Output of a DFT surrogate:

| crystal | space group | method | estimated smallest direct gap [eV] |
|---|---|---|---|
| V8Ni3PtO24 | P321, #150 | ML-r2SCAN | 1.0 |
| TiSnO4 | I4_1md, #109 | ML-HSE06 | 3.5 |
| SrHC3O2 | P2_1/c, #14 | ML-HSE06 | 4.1 |
| FrBiCl14 | P1, #1 | ML-r²SCAN+rVV10 | 2.6 |
| FeCuGe4O6 | C2/c, #15 | ML-r²SCAN+rVV10 | 0.9 |
| Y2MoSiO8 | I-4 | ML-HSE06 | 3.9 |
| SbBa3F11 | P-1, #2 | ML-r²SCAN+rVV10 | 4.6 |
| ordered Hf0.75Zr0.25Hg3O2F6 | P-1, #2 | ML-HSE06 | 3.0 |
| Na2HgGeSe4 | I-4 | ML-r2SCAN | 1.7 |
| NpH2Br | R-3m, #166 | ML-r²SCAN+rVV10 | 1.3 |
| Sr2Ge3O8 | I4mm, #107 | ML-r2SCAN | 3.2 |
| Cd3SiO4F2 | Pnma | ML-HSE06 | 3.4 |
| Ra5Tc2O12 | C2/c, #15 | ML-r2SCAN | 1.4 |
| Li3V12B5O35 | P2, #3 | ML-r²SCAN+U | 0.8 |
| CaSc2MoO6 | P1 | ML-r²SCAN+U | 1.8 |
| N12H9BrO | Cc, #9 | ML-HSE06 | 5.0 |